crystalline Hf3TaN4 on a-Al2O3 was studied in ML-r²SCAN (remark: a learned potential made the glass; this method failed a lab check), where its effective work function equals 4.93 eV.
crystalline Nb3MoN4 on a-HfSiO4 was studied in ML-r²SCAN (remark: a learned potential made the glass; this method failed a lab check), where its effective work function equals 4.04 eV.